Predictions of a model fitted to DFT (not calculations)

Crystal & Functional & Remark & n-type Schottky barrier height [eV] \\
\hline
Im-3m Nb(110) on I4/mmm Sr3Ti2O7(001) & ML-r²SCAN+rVV10 with HSE06 band edges & this method failed a lab check & -0.04 \\